Formula; Space group; System; Theory; Remark; Result
Cd2Zr3O8; C2/m; -; ML-r2SCAN; without LO-TO splitting; highest phonon wavenumber at q = 0 (without LO–TO splitting) 657 cm^-1
hexagonal MoN(10-10) on a hexagonal SrP(10-10) substrate; -; -; ML-r2SCAN+rVV10 with HSE06 band edges; this method failed a lab check; Schottky barrier to the conduction band 0.33 eV
tetragonal Ti7Mn7NiGe15; P4/mmm; Mn/Ge site exchange, charge: 0; ML-r2SCAN; -; site-exchange energy for two neighboring atoms 1.12 eV
Ti0.39Zr0.33Nb0.18Si0.1O2.09 glass; -; -; ML-r2SCAN+rVV10; a learned potential made the glass; energy of formation from the elements -3.29 eV/atom
Ti3S4; C2/m; S migration by the vacancy mechanism, path: the easiest; ML-r2SCAN+rVV10 on a learned potential's paths; -; migration barrier 1.83 eV
monoclinic LiC6H4O3N·H2O; P21/c; (102) facet; an ML model of the study of adsorption in HSE06+D4 (starting from r2SCAN's structures); -; energy of adsorption of fluorine from D4-corrected HSE06 0.87 eV
FeGe2I6; P-31m; -; ML-r2SCAN+U+rVV10; -; heat of formation -0.31 eV/atom
Mg3In13; P4/mmm; -; ML-r2SCAN; -; bulk modulus B0 42.5 GPa
Cu2CdGe5S12; I-4; -; ML-r2SCAN; -; predicted VBM–CBM gap 1.74 eV
orthorhombic Na2Si2S5; Cmcm; -; ML-r2SCAN; -; hole effective mass 2.40 m_0
triclinic C24Cl40N2Si2; P-1; -; ML-r2SCAN+rVV10; -; electron band mass 8.7 m_0
Rh(111) deposited on YAlO3(001); -; -; ML-r2SCAN+rVV10; this method failed a lab check; separation work 1.66 J m-2
Sn0.2Ge0.17Se0.63 glass; -; -; ML-r2SCAN with HSE06's shift; "a learned potential made the glass; this method failed a lab check"; predicted Tauc gap 1.22 eV
monoclinic H10C17N3ClO2; Cc; -; ML-r2SCAN+rVV10; without LO-TO splitting; highest phonon wavenumber at q = 0 (without LO–TO splitting) 3278 cm^-1
Sb(01-12)/1L WSe2 contact; -; -; ML-r2SCAN+rVV10; -; rigid work of separation 0.35 J m-2
Mo2C on BP(110); -; -; ML-r2SCAN; -; γ_int 1.96 J m-2
Ba2Al2Sb3; C2/m; (40-1) surface; ML-r2SCAN+rVV10; -; electron work function 3.32 eV
cubic Ca3MgO4; I-43m; -; ML-r2SCAN; -; electron band mass 0.64 m_0
tetragonal AuCd8Rh7Sn16Sb32; P-4; -; ML-r2SCAN+rVV10; -; bulk modulus B0 63 GPa
Ca2WO4; P4122; -; ML-r2SCAN+U and HSE06; -; static dielectric constant 11.8
monoclinic zinc indate; Cm; -; ML-r2SCAN; -; hole effective mass 2.99 m_0
triclinic RbHCN4O; P-1; H/C site exchange, charge: 0; ML-r2SCAN+U; -; site-exchange energy for two neighboring atoms 1.63 eV
Rh(111) deposited on Zr-terminated CaZrO3(010); -; -; ML-r2SCAN+rVV10; this method failed a lab check; separation work 1.70 J m-2
B-H-N-Si glass (33 at.% H, 17 at.% N and 16 at.% Si, balance B, mass density 1.978 g cm⁻³); -; -; ML-r2SCAN+rVV10; a learned potential made the glass; energy of formation from the elements -0.24 eV/atom
orthorhombic ordered Mg3In2Sb3.5As0.5; Amm2; (211) facet; an ML model of the study of adsorption in HSE06 (starting from r2SCAN's structures); -; H adsorption energy (HSE06) 0.22 eV
AlGaN2(000-1) contacted by Nb2AlC; -; -; ML-r2SCAN with HSE06 band edges; this method failed a lab check; Schottky barrier to the conduction band 1.90 eV
PbTiO3/AgSbO3 on LSAT(001); -; -; an ML model of a dielectric-dependent hybrid+SOC; this method failed a lab check; Ev(first layer) - Ev(second layer) 0.62 eV
crystalline Mo3Ru gate on amorphous ZrO2, interfacial oxygen 4.5 nm⁻²; -; -; ML-r2SCAN; a learned potential made the glass; unrelaxed work of adhesion 3.06 J m-2
Si0.375Ge0.625–In0.625Ga0.375As0.5P0.5 heterointerface, (001) orientation, at the in-plane lattice constant of Si0.5Ge0.5; -; -; ML-HSE06+SOC; this method failed a lab check; Ev(first layer) - Ev(second layer) 0.21 eV
cubic Cu8AgBi12F; Im-3; -; ML-HSE06; -; predicted VBM–CBM gap 0.00 eV
Bi7CoSb24S48; P1; -; ML-HSE06; -; predicted VBM–CBM gap 1.24 eV
orthorhombic CaSi2Al2O8; Pnma; (100) facet; ML-r2SCAN; -; ionization potential 6.56 eV